Machine-learning estimates, not calculations

Pm-3m TmIn3(110) deposited on Fm-3m ScB12(110); ML-estimated r2SCAN+rVV10; interface separation energy 2.61 J m-2
I41/a SrWO4(001) on I4/mmm Sr2ZnN2(001); ML-estimated r2SCAN+rVV10; interface separation energy 0.79 J m-2
P2_13 CoSi(110) deposited on I4/mmm In(101); ML-estimated r2SCAN+rVV10; interface separation energy 1.55 J m-2
Fm-3m Co2MnSn(110) deposited on Pbcn V2C(110); ML-estimated r2SCAN+rVV10; interface separation energy 4.26 J m-2
P6/mmm YSi2(10-10) deposited on F-43m GaAs(100); ML-estimated r2SCAN+rVV10 (remark: this method failed a lab check: work of separation); interface separation energy 2.12 J m-2
P6/mmm La10Si8O3(10-10) deposited on Pm-3m ErMg(111); ML-estimated r2SCAN+rVV10; interface separation energy 2.09 J m-2
F-43m BeTe(110) deposited on Fm-3m Rb2Se(110); ML-estimated r2SCAN+rVV10; interface separation energy 0.58 J m-2
P6_3/mmc Hf3Al3C5(0001) deposited on Pnna SnWO4(010); ML-estimated r2SCAN+rVV10 (remark: this method failed a lab check: work of separation); interface separation energy 1.4 J m-2
TiAl(101) coating on SiO2(0001) (quartz structure); ML-estimated r2SCAN+rVV10 (remark: this method failed a lab check: a work of adhesion's change between two substrates); work of interfacial separation per unit area 0.29 J m-2
P-31m Ta2N(0001) deposited on R-3c LaAlO3(0001); ML-estimated r2SCAN+rVV10 (remark: this method failed a lab check: work of separation); interface separation energy 1.7 J m-2
Pnnm CuSe2(001) deposited on P-3m1 CaZn2As2(10-11); ML-estimated r2SCAN+rVV10 (remark: this method failed a lab check: work of separation); interface separation energy 0.66 J m-2
Cmc21 WP2(111) on P63/mmc TaS2(0001); ML-estimated r2SCAN+rVV10; interface separation energy 1.09 J m-2